# Learned estimates of DFT results for possibly hypothetical materials (not first-principles results)

[ML-r²SCAN] AgAs2In3SSe in P2_1: r2SCAN-calculated ε_inf = 10.0